# ML estimates for possibly hypothetical materials (not simulated directly)

Mg13Mn [C2/m] was studied in ML-DFT (r2SCAN), where its bulk modulus equals 39.8 GPa.
Er3Hf3W4 [Amm2] was studied in ML-DFT (r2SCAN), where its bulk modulus equals 117 GPa.
Nd5Cu5O13 [P-6] was studied in ML-DFT (r2SCAN), where its bulk modulus equals 136 GPa.
Within ML-r2SCAN+U, MgNiPd3O8 [R-3m] is found to have a bulk modulus of 100 GPa.